Estimates, from a fitted model

# ML-estimated band gap [electron volts]; ML-estimated static relative permittivity
GdCdClO2: 4.04 14
Na1.9K0.1MnS2O8: 5.89 7.2
BaZr0.88In0.12O2.95: 4.78 43
Cs2Ga2Se4.5O0.5: 2.35 8
EuHgGe0.99Si0.01Se4: 2.02 14
LiInCs2Br6: 3.75 8
Ba2SiTe2S2: 2.42 12
EuZr0.94Ho0.06Se3: 0.90 32
Pr6TiBr10: 0.55 11
CuPrSeO: 2.68 18
NbNaS2O7: 3.52 12
KRbNaLuBr6: 5.37 6.4
Na2SbSe: 1.34 14
Al8SiGe3O20: 7.38 7.6
CaV0.7W0.3O3 (space group Pnma): 1.17 28
CdNb6Sr13O29: 4.03 24